These notes report only estimates from a machine-learned model of what the named methods would give, not calculations or measurements. Some random noise has been added.

The entry for a substitutional As atom at an interface site in the ScPd3/Si(111) stack (remark: an idealized interface) records the ML-predicted r2SCAN segregation energy (minimum dopant energy over interface sites minus its energy within the semiconductor) as -0.66 eV.
In the ML-predicted r2SCAN description of Te on a host lattice site located at the Ge(111)/Nb5Si3 boundary (remark: an idealized interface), the dopant segregation energy is about -2.5 eV.
Modelling an interface between ZrSi2 (C49) and Ge(110) containing Ga on a host lattice site (remark: an idealized interface) with ML-predicted r2SCAN, one finds that the bulk-to-interface transfer energy (dopant energy at the best interface site minus that in the semiconductor) is -0.7 eV.
For a single C atom replacing Si at the boundary between Si(001) and a film of Yb (remark: an idealized interface), the segregation energy (dopant energy at the best interface site minus that inside the semiconductor) at the ML-predicted r2SCAN level of theory is about -0.3 eV.
We report the ML-predicted r2SCAN interface segregation energy (lowest-energy interface site minus semiconductor bulk site) for interstitial Li at the boundary between SiGe(110) and a film of Cu (remark: an idealized interface) as -0.5 eV.
If you need the interface segregation energy (referenced to the dopant inside the semiconductor, negative if the best interface site attracts it) for an interface between amorphous CaO and Si(001) containing an extra B atom between lattice sites (remark: an idealized interface; a learned potential made the glass), ML-predicted r2SCAN gives -2.3 eV.
For a system consisting of Sb occupying one Ge site at the buried interface of YSb-covered Ge(001) (remark: an idealized interface), the ML-predicted r2SCAN segregation energy (final minus initial energy as the dopant leaves the semiconductor interior for the best interface site) is -1.39 eV.
ML-predicted r2SCAN predicts the minimum segregation energy (interface minus semiconductor interior, at the most favourable site) for Ti at an interstitial site placed at the ScSi-on-Ge(110) interface (remark: an idealized interface) to be -3.02 eV.
Going by ML-predicted r2SCAN, the segregation energy (dopant energy at the best interface site minus that inside the semiconductor) for one B atom in an interstitial position where CuAl (relaxed from COD 9017528) meets Si(001) (remark: an idealized interface) should be -3.68 eV.
